Compound  Theory  Remark  Ideal work of separation (W_sep) [J m⁻²]
Al(001) deposited on B-terminated TiB2(0001)  ML-r²SCAN+rVV10  this method failed a lab check  3.62